Surrogate-model predictions

formula, method, remark, work of separation per unit area [J m-2]
PdHg(110)/Ba₂Bi₂O₅(101̄) interface, surrogate r2SCAN+rVV10, this method failed a lab check: work of separation, 0.64
Cmcm ZrGe2(021) on Fm-3m Pt(110), surrogate r2SCAN+rVV10, -, 4.1
Ru(0001)/cubic CdS(111)B interface, surrogate r2SCAN+rVV10, this method failed a lab check: work of separation, 2.69
Fe(100)/ScSe(100) interface, surrogate r2SCAN+rVV10, -, 1.99
Pt₂B(0001)/PbSe(110) interface, surrogate r2SCAN+rVV10, this method failed a lab check: work of separation, 1.55
Cmcm YGe3(010) on P42/mnm CrO2(100), surrogate r2SCAN+rVV10, -, 3.13
Pm-3m LuMg(100) on P63/mmc Cd(0001), surrogate r2SCAN+rVV10, -, 2.17
Ta₄N₅(001)/tetragonal MoO₂(001) interface, surrogate r2SCAN+rVV10, -, 2.99
Fm-3m Ir(100) on Pm-3m ScPd3(110), surrogate r2SCAN+rVV10, -, 4.43
P63/m Si3N4(0001) on P-3m1 Sm2O2S(0001), surrogate r2SCAN+rVV10, -, 3.2
PdCoO₂(011̄2)/Fe₃O₄(100) interface, surrogate r2SCAN+rVV10, -, 2.49
Fddd TiGe2(111) on P63/mmc La(0001), surrogate r2SCAN+rVV10, -, 2.49
DyH₂(110)/NbGa₃(112) interface, surrogate r2SCAN+rVV10, -, 1.94
Cs₂PtCl₆(111)/MgPSe₃(0001) interface, surrogate r2SCAN+rVV10, -, 0.21
TaNi₃(001)/As₂Te₃(100) interface, surrogate r2SCAN+rVV10, this method failed a lab check: work of separation, 1.98
bcc W(110)/Mo₅Si₃(100) interface, surrogate r2SCAN+rVV10, -, 4.91
HoRh(110)/KBiS₂(101̄4) interface, surrogate r2SCAN+rVV10, this method failed a lab check: work of separation, 1.76
Fm-3m YB12(100) on Fd-3m LiGa(111), surrogate r2SCAN+rVV10, -, 1.96
Pt₂Si(101)/Nb₅Ge₃(110) interface, surrogate r2SCAN+rVV10, -, 3.62
LaOCl(001)/Ca₂AsI(101̄4) interface, surrogate r2SCAN+rVV10, -, 0.27
I41/amd YSi2(001) on P21/m PbTi3O7(001), surrogate r2SCAN+rVV10, this method failed a lab check: work of separation, 0.95
HfTe₂(0001)/SrCaGe(001) interface, surrogate r2SCAN+rVV10, this method failed a lab check: work of separation, 0.78
R-3c LaCuO3(11-20) on P63mc AlN(11-20), surrogate r2SCAN+rVV10, this method failed a lab check: work of separation, 2.41
Co₂FeAl(100)/NbIr(100) interface, surrogate r2SCAN+rVV10, -, 4.99